formula & theory & remark & n-SBH [eV] \\
\hline
CrSi/Si(110), with Mg segregated at the interface & ML-r2SCAN with HSE06 band edges & this method failed a lab check & 0.4 \\
PtTe2 on β-Ga2O3(100) & ML-r2SCAN with HSE06 band edges & this method failed a lab check & 1.0 \\
Nb3Pt on AlGaN2(0001) & ML-r2SCAN with HSE06 band edges & this method failed a lab check & 1.1 \\
LaGa$_2$/InAs(001) & ML-r2SCAN with HSE06 band edges & this method failed a lab check & -0.7 \\
Cu2Sb on β-Ga2O3(001) & ML-r2SCAN with HSE06 band edges & this method failed a lab check & 1.1 \\
Lu5Si3 on β-Ga2O3(001) & ML-r2SCAN with HSE06 band edges & this method failed a lab check & -0.1 \\
Au2Pb on 6H-SiC(000-1) & ML-r2SCAN with HSE06 band edges & this method failed a lab check & 1.2 \\
ScAs/diamond(110) & ML-r2SCAN with HSE06 band edges & this method failed a lab check & 4.2 \\
ScZn/ZnO(10-10) & ML-r2SCAN with HSE06 band edges & this method failed a lab check & -0.3 \\
Nb3In on F-terminated diamond(111) & ML-r2SCAN with HSE06 band edges & this method failed a lab check & 0.6 \\
AuCu$_3$/β-Ga$_2$O$_3$(-201) & ML-r2SCAN with HSE06 band edges & this method failed a lab check & 1.1 \\
Pd$_2$Si/3C-SiC(001) & ML-r2SCAN with HSE06 band edges & this method failed a lab check & 0.6 \\
YRh$_2$/CdSe(000-1) & ML-r2SCAN with HSE06 band edges & this method failed a lab check & -0.2 \\
C$_{49}$-TiSi$_2$/GaN(10-10) & ML-r2SCAN with HSE06 band edges & this method failed a lab check & 0.6 \\
LaSe/4H-SiC(000-1) & ML-r2SCAN with HSE06 band edges & this method failed a lab check & 2.8 \\
LaC$_2$/AlGaSb$_2$(001) & ML-r2SCAN with HSE06 band edges & this method failed a lab check & 0.2 \\
Ba/GaN(0001) & ML-r2SCAN with HSE06 band edges & this method failed a lab check & 0.2 \\
CuSe2 on ZnO(10-10) & ML-r2SCAN with HSE06 band edges & this method failed a lab check & 0.8 \\
VGe2 on 6H-SiC(000-1) & ML-r2SCAN with HSE06 band edges & this method failed a lab check & 1.6 \\
Mo$_3$Ga/ZnO(0001) & ML-r2SCAN with HSE06 band edges & this method failed a lab check & -0.3 \\
Ag$_3$Sb/GaN(0001) & ML-r2SCAN with HSE06 band edges & this method failed a lab check & 0.7 \\
Rh$_3$Te$_2$/Ge(110) & ML-r2SCAN with HSE06 band edges & this method failed a lab check & 0.7 \\
HfGa$_3$/Si(111) & ML-r2SCAN with HSE06 band edges & this method failed a lab check & 0.5 \\
Er$_3$Si$_5$/diamond(001) & ML-r2SCAN with HSE06 band edges & this method failed a lab check; 4f levels left out & 4.4 \\